Read every value below as a machine-learned estimate of what the stated method would give, not as a calculation or measurement. Some random noise has been added.

Evaluating the complex binding energy (sum of the two neutral formation energies minus that of the neutral pair) for the Re-on-Sc substitution directly beside the Sc monovacancy in Sc2O3 (Ia-3) with ML-HSE06 gives 2.9 eV.
Density functional theory with ML-HSE06 puts the binding energy (neutral pair relative to its separate neutral parts, positive if bound) for a defect pair in β-Si3N4 with substitutional H on the N site next to the O interstitial at 4.2 eV.
What does ML-HSE06 give for the binding energy (separated minus paired, all defects neutral) of substitutional vanadium on the Ga site directly beside the O interstitial in wurtzite GaN? about 2.6 eV.
Our ML-HSE06 estimate of the binding energy (drop in energy from two distant neutral defects to one neutral pair) for the 1NN complex of one Na atom adsorbed on the sheet with substitutional Bi on the S site in monolayer WS2 is about 1.3 eV.
Here the neutral-state binding energy for the Ru_i defect immediately neighbouring the Ge_Al substitutional defect in rhombohedral LaAlO3 is given by ML-HSE06 as 0.3 eV.
Estimated complex binding energy (sum of the two neutral formation energies minus that of the neutral pair) for substitutional Zr on the Ti site and a single Pd atom replacing Ti side by side in SrTiO3 (I4/mcm) (ML-HSE06): 0.65 eV.
ML-HSE06 pair binding strength (energy by which the neutral pair lies below its separate neutral constituents) for a complex of the S interstitial and interstitial Ag at nearest-neighbour separation in AlN (P63mc): 3.0 eV.
Next is zinc-blende GaAs containing the V_Ga defect and one Ca atom in place of a host Ga atom as nearest neighbours, where ML-HSE06 puts the pair binding energy (energy of the isolated neutral defects minus that of the neutral pair) at 0.9 eV.
For the nearest-neighbour configuration of Si substituting for O and Zn at a site normally held by Ge in quartz-type GeO2, the defect binding energy (pair and separate parts all uncharged, positive means bound) at the ML-HSE06 level of theory is 6.3 eV.
With the ML-HSE06 functional, the neutral complex binding energy for the first-neighbour pair formed by Cr at an interstitial site and a single Te vacancy in ZnTe (F-43m) works out to 1.7 eV.
The ML-HSE06 defect-pair binding energy (all species neutral, positive for attraction) for the N_O substitutional defect with the Zr monovacancy as its nearest neighbour in Hf0.5Zr0.5O2 in hafnia's polar orthorhombic form, with Hf and Zr in alternate (001) planes is 2.6 eV.
Applied to interstitial Au immediately neighbouring a single Sn atom replacing Zn in zinc-blende ZnSe, ML-HSE06 gives the binding energy (neutral pair relative to its separate neutral parts, positive if bound) as 1.9 eV.
ML-HSE06 puts the association energy (energy released on pairing, with all species neutral) for a defect pair in Sc2O3 (Ia-3) with the O monovacancy next to the Ta interstitial at about 1.0 eV.
